# Estimates from a network trained on simulations (not simulated directly)

I41/amd Mo2N(101) on Fdd2 Ba3P4(010) / ML-r2SCAN+rVV10 with HSE06 band edges (remark: this method failed a lab check) / electron barrier 0.39 eV
Mg (0001) on top of InGaO₃ (11-20) / ML-r2SCAN+rVV10 with HSE06 band edges (remark: this method failed a lab check) / electron barrier -0.28 eV
PdSi (011) on top of HfS₃ (001), coincidence cell 2 / ML-r2SCAN+rVV10 with HSE06 band edges (remark: this method failed a lab check) / electron barrier 0.23 eV
Ag (110) on top of Cu₃AsS₄ (110) / ML-r2SCAN+rVV10 with HSE06 band edges (remark: this method failed a lab check) / electron barrier 0.36 eV
P-3m1 Co2AlSi2(11-20) on Fm-3m SrO(100) / ML-r2SCAN+rVV10 with HSE06 band edges (remark: this method failed a lab check) / electron barrier 2.09 eV
P63/mmc Tm(0001) on P21/c HfO2(11-1) / ML-r2SCAN+rVV10 with HSE06 band edges (remark: this method failed a lab check; 4f levels left out) / electron barrier 0.97 eV
NbGe₂ (10-10) on top of InGaZnO₄ (11-20) / ML-r2SCAN+rVV10 with HSE06 band edges (remark: this method failed a lab check) / electron barrier 0.00 eV
P63/mmc C(0001) on I4/mmm Sr2ZnN2(001) / ML-r2SCAN+rVV10 with HSE06 band edges (remark: this method failed a lab check) / electron barrier 1.28 eV
NiB (010) on top of YInO₃ (10-10) / ML-r2SCAN+rVV10 with HSE06 band edges (remark: this method failed a lab check) / electron barrier 0.89 eV
CuS₂ (110) on top of Ba₂In₂O₅ (100) / ML-r2SCAN+rVV10 with HSE06 band edges (remark: this method failed a lab check) / electron barrier 1.15 eV
LaMg₃ (111) on top of Li₃Sb (111) / ML-r2SCAN+rVV10 with HSE06 band edges (remark: this method failed a lab check) / electron barrier 0.32 eV
LaGa₂ (10-12) on top of La₂O₂S (0001), coincidence cell 2 / ML-r2SCAN+rVV10 with HSE06 band edges (remark: this method failed a lab check) / electron barrier 0.81 eV